Machine-learning estimates, not calculations

orthorhombic CaTi2O4(001) on top of hexagonal NbSe2(0001) by estimated r2SCAN+rVV10 → ideal work of separation 1.72 J/m²
P213 CoSi(111) on I4/mmm TaNi2(112) by estimated r2SCAN+rVV10 → ideal work of separation 4.66 J/m²
rhombohedral Cs2O(0001) on top of rhombohedral MoS2(0001) by estimated r2SCAN+rVV10 → ideal work of separation 0.4 J/m²
tetragonal Sn(101) on top of cubic C(111) by estimated r2SCAN+rVV10 (remark: this method failed a lab check: work of separation) → ideal work of separation 3.31 J/m²